Within ML-r2SCAN+rVV10 with HSE06 band edges, cubic RbCaF₃(110) with a cubic AcH₂(110) overlayer (remark: this method failed a lab check) is found to have a hole barrier height of 7.70 eV.
Within ML-r2SCAN+rVV10 with HSE06 band edges, tetragonal AlInAs₂(100) [zincblende (110)] with a tetragonal TiAlN₂(001) [rock salt (100)] overlayer, fit 2 (remark: this method failed a lab check) is found to have a hole barrier height of 0.71 eV.
Within ML-r2SCAN+rVV10 with HSE06 band edges, tetragonal Na₂HgO₂(001) with a cubic Au(111) overlayer (remark: this method failed a lab check) is found to have a hole barrier height of 0.81 eV.
Within ML-r2SCAN+rVV10 with HSE06 band edges, orthorhombic BeO₂H₂(011) with a rhombohedral Ti₅Al₂C₃(0001) overlayer (remark: this method failed a lab check) is found to have a hole barrier height of 5.78 eV.